# A fitted model's guesses

[an ML model of a dielectric-dependent hybrid + SOC] interface of La0.5Bi0.5Al0.25Sc0.75O3 with lanthanum scandate on a (001) Ba0.5Ca0.5TiO3 substrate (remark: this method failed a lab check): electron barrier from the first layer into the second = 1.68 eV
[an ML model of a dielectric-dependent hybrid + SOC] β-Al1.5Ga0.5O3/β-Al0.75Ga1.25O3 on β-Ga2O3(−201) (remark: this method failed a lab check): electron barrier from the first layer into the second = -0.63 eV
[an ML model of a dielectric-dependent hybrid + SOC] interface of LaAlxSc1−xO3 (x = 0.25) with BiAlxSc1−xO3 (x = 0.25) on a (001) KTaO3 substrate (remark: this method failed a lab check): electron barrier from the first layer into the second = -1.96 eV
[an ML model of a dielectric-dependent hybrid + SOC] interface of β-Ga2O3 with β-(AlxIn1−x)2O3 (x = 0.75) on a (010) β-Al0.5In0.5GaO3 substrate (remark: this method failed a lab check): electron barrier from the first layer into the second = 0.86 eV
[an ML model of a dielectric-dependent hybrid + SOC] interface of β-(AlxGa1−x)2O3 (x = 0.375) with β-AlxIn1−xGaO3 (x = 0.5) on a (010) β-Al0.25Ga1.75O3 substrate (remark: this method failed a lab check): electron barrier from the first layer into the second = -0.93 eV
[an ML model of a dielectric-dependent hybrid + SOC] interface of La0.5Bi0.5Al0.75Sc0.25O3 with barium titanate on a (001) NdGaO3 substrate (remark: this method failed a lab check): electron barrier from the first layer into the second = -1.26 eV
[an ML model of a dielectric-dependent hybrid + SOC] interface of β-(InxGa1−x)2O3 (x = 0.25) with β-(AlxGa1−x)2O3 (x = 0.375) on a (010) β-In0.25Ga1.75O3 substrate (remark: this method failed a lab check): electron barrier from the first layer into the second = 1.13 eV
[an ML model of a dielectric-dependent hybrid + SOC] interface of La0.5Y0.5Al0.5In0.5O3 with KTaxNb1−xO3 (x = 0.5) on a (001) SrTiO3 substrate (remark: this method failed a lab check): electron barrier from the first layer into the second = -2.99 eV
[an ML model of a dielectric-dependent hybrid + SOC] BiYO3/K0.5Ag0.5NbO3 on SrTiO3(001) (remark: this method failed a lab check): electron barrier from the first layer into the second = -1.73 eV
[an ML model of a dielectric-dependent hybrid + SOC] interface of LaxBi1−xScO3 (x = 0.5) with LaAlxLu1−xO3 (x = 0.75) on a (001) YGa0.25Lu0.75O3 substrate (remark: this method failed a lab check): electron barrier from the first layer into the second = 1.68 eV
[an ML model of a dielectric-dependent hybrid + SOC] PbSnO3/NaSbO3 on SrTiO3(001) (remark: this method failed a lab check): electron barrier from the first layer into the second = -1.29 eV
[an ML model of a dielectric-dependent hybrid + SOC] interface of Ba0.5Ca0.5Zr0.75Ge0.25O3 with BiGaxSc1−xO3 (x = 0.25) on a (001) KTaO3 substrate (remark: this method failed a lab check): electron barrier from the first layer into the second = -0.89 eV
[an ML model of a dielectric-dependent hybrid + SOC] interface of BaxSr1−xTiO3 (x = 0.5) with Ba0.5Pb0.5Zr0.5Ge0.5O3 on a (001) NdGaO3 substrate (remark: this method failed a lab check): electron barrier from the first layer into the second = 1.32 eV
[an ML model of a dielectric-dependent hybrid + SOC] interface of BaxSr1−xTiO3 (x = 0.5) with Sr0.5Pb0.5Zr0.5Ge0.5O3 on a (001) NaNbO3 substrate (remark: this method failed a lab check): electron barrier from the first layer into the second = 1.53 eV
[an ML model of a dielectric-dependent hybrid + SOC] interface of lead metastannate with sodium tantalate on a (001) YInO3 substrate (remark: this method failed a lab check): electron barrier from the first layer into the second = 0.33 eV
[an ML model of a dielectric-dependent hybrid + SOC] interface of β-AlxIn1−xGaO3 (x = 0.5) with β-(InxGa1−x)2O3 (x = 0.125) on a (001) β-Al0.5In0.25Ga1.25O3 substrate (remark: this method failed a lab check): electron barrier from the first layer into the second = -0.13 eV